According to ML-r2SCAN with HSE06 band edges, PdCu3 on GaN(0001) (remark: this method failed a lab check) has an electron barrier of 1.26 eV.